# A fitted model's guesses (not calculations)

compound & functional & remark & gravimetric density [g/cm³] \\
\hline
amorphous Si61Fe25Ti14 oxide & ML-r2SCAN+rVV10 & a learned potential made the glass & 2.84 \\
amorphous iron-cobalt-phosphorus-carbon (51 at.% Fe, 35 at.% Co, 9 at.% P and 5 at.% C) & ML-DFT (r2SCAN) & a learned potential made the glass & 7.73 \\
amorphous Ni45W31Al24 oxide & ML-r2SCAN+rVV10 & a learned potential made the glass & 5.43 \\
amorphous iron-nickel-hafnium (53 at.% Fe, 39 at.% Ni and 8 at.% Hf) & ML-DFT (r2SCAN) & a learned potential made the glass & 9.11 \\
amorphous Si$_{15.4}$Al$_{9.4}$B$_{5.2}$P$_{4.9}$O$_{65}$ & ML-r2SCAN+rVV10 & a learned potential made the glass & 2.29 \\
amorphous Sn$_{24.5}$Ge$_{8}$In$_{1}$O$_{66.5}$ & ML-r2SCAN+rVV10 & a learned potential made the glass & 6.07 \\
amorphous B$_{18.6}$Si$_{12.8}$K$_{9.9}$O$_{58.6}$ & ML-r2SCAN+rVV10 & a learned potential made the glass & 2.10 \\
amorphous iron-cobalt-boron-carbon (58 at.% Fe, 28 at.% Co, 10 at.% B and 4 at.% C) & ML-DFT (r2SCAN) & a learned potential made the glass & 7.77 \\
amorphous Ca$_{24.5}$Si$_{17}$O$_{58.5}$ & ML-r2SCAN+rVV10 & a learned potential made the glass & 2.88 \\
amorphous iron-tungsten-niobium (71 at.% Fe, 18 at.% W and 11 at.% Nb) & ML-DFT (r2SCAN) & a learned potential made the glass & 10.40 \\
amorphous In$_{30.2}$Zn$_{6.6}$Al$_{4.5}$O$_{58.7}$ & ML-r2SCAN+rVV10 & a learned potential made the glass & 6.38 \\
amorphous B72Ca28 oxide & ML-r2SCAN+rVV10 & a learned potential made the glass & 2.48 \\
amorphous germanium-antimony-tellurium (32 at.% Ge, 26 at.% Sb and 42 at.% Te) & ML-r2SCAN+rVV10 & a learned potential made the glass & 5.70 \\
amorphous Al$_{25.6}$La$_{9.6}$Y$_{4.8}$O$_{60}$ & ML-r2SCAN+rVV10 & a learned potential made the glass & 4.34 \\
amorphous Si$_{18.5}$Y$_{12.1}$Mg$_{7.2}$O$_{62.3}$ & ML-r2SCAN+rVV10 & a learned potential made the glass & 3.57 \\
amorphous Si63Al37 oxynitride with 31% N & ML-r2SCAN+rVV10 & a learned potential made the glass & 2.80 \\
amorphous Zr15As69Se16 & ML-r2SCAN+rVV10 & a learned potential made the glass & 5.03 \\
amorphous Fe55B23Zr16Ta6 & ML-DFT (r2SCAN) & a learned potential made the glass & 7.87 \\
amorphous zinc-arsenic-tellurium (34 at.% Zn, 7 at.% As and 59 at.% Te) & ML-r2SCAN+rVV10 & a learned potential made the glass & 5.44 \\
amorphous gallium-tellurium-selenium (52 at.% Ga, 13 at.% Te and 35 at.% Se) & ML-r2SCAN+rVV10 & a learned potential made the glass & 5.10 \\
amorphous nickel-zirconium (84 at.% Ni and 16 at.% Zr) & ML-DFT (r2SCAN) & a learned potential made the glass & 8.66 \\
amorphous Si69Al19Zn12 oxide & ML-r2SCAN+rVV10 & a learned potential made the glass & 2.57 \\
amorphous Sn$_{22.1}$Al$_{6.9}$Ge$_{5.5}$O$_{65.5}$ & ML-r2SCAN+rVV10 & a learned potential made the glass & 5.76 \\
amorphous Sn$_{23.2}$Zr$_{5.8}$W$_{3.2}$O$_{67.7}$ & ML-r2SCAN+rVV10 & a learned potential made the glass & 6.39 \\